These calculated values have been blurred a little, so none is exact

Within approximate HSE06, a nearest-neighbor pair of Mg on the Ga site and Al in place of one Ga atom in wurtzite GaN is found to have a complex binding energy, Al_Ga(0) + Mg_Ga(0) → Al_Ga–Mg_Ga(0) of -0.19 eV.

Within approximate HSE06, Ti on Hf's site next to a vacancy of Hf in monoclinic HfO2 (remark: the host may rearrange around Ti_Hf–v_Hf(-1); Ti_Hf–v_Hf can rearrange into a lower defect; the host may rearrange around v_Hf(-1)) is found to have an energy lowering upon pairing, Ti_Hf(0) + v_Hf(-1) → Ti_Hf–v_Hf(-1) of 0.26 eV.

S on C's site next to S on C's site in 4H-SiC was studied in approximate HSE06, where its binding energy (positive if they attract) (S_C(+1) + S_C(+2) → S_C–S_C(+3)) equals -0.78 eV.

Within approximate HSE06, the C_O substitutional defect with an extra Li atom between lattice sites as its nearest neighbour in quartz (SiO2) (space group P3221) is found to have a binding energy at E_F = mid-gap of -0.15 eV.